Q: What does ML-r2SCAN meta-GGA give for a (201) slab of Sr2NiSn6 intermetallic (Cmce, orthorhombic)?
A: The E_vac − EF is 3.6 eV.